Learned estimates of DFT results

Compound; Symmetry; Theory; Interband ε2 (3 eV)
BaCaRu4Ge2; P-6m2; ML-DFT (r2SCAN); 11
ordered RhGe0.25Si0.75; Pm; ML-DFT (r2SCAN); 17
K2AcIrO6; C2/m; ML-DFT (r2SCAN); 3.9
Ba3Pd2P4; C2/m; ML-DFT (r2SCAN); 9
MgSr; Pnma; ML-DFT (r2SCAN); 3.2
BaYMgGa; F-43m; ML-DFT (r2SCAN); 9
TiPd9Sn2; P4/mmm; ML-DFT (r2SCAN); 15
Y7Co6Sn23; P-3m1; ML-DFT (r2SCAN); 21
Ag3As2; Pbcm; ML-r2SCAN+rVV10; 12
Ca2Zn4SiMn3; P-4m2; ML-DFT (r2SCAN); 11
Mn3VCo; I-4m2; ML-DFT (r2SCAN); 23
Ni4Al5Sr; P3m1; ML-DFT (r2SCAN); 11
SbPt3; Cmmm; ML-DFT (r2SCAN); 19
TaOsGe; P-62m; ML-DFT (r2SCAN); 22
SrMg3Ga2; C2/m; ML-DFT (r2SCAN); 13
K3Li8Se6; C2/m; ML-DFT (r2SCAN); 0.45
Sc2Zn5Ga2Pd2; P3; ML-DFT (r2SCAN); 15
CdInGe4As2Os12N3; P4mm; ML-DFT (r2SCAN); 17
Sr2ZrPt4Ga3; P-4m2; ML-DFT (r2SCAN); 9
BaSr2Cu9Au6; P6/mmm; ML-DFT (r2SCAN); 8
CaFeBi2; P4/nmm; ML-r2SCAN+rVV10; 11
NiAg3SnPd9Au2; Pm; ML-DFT (r2SCAN); 10
MgRh6Si4; P-6m2; ML-DFT (r2SCAN); 13
La8PdIn2; C2/m; ML-DFT (r2SCAN); 10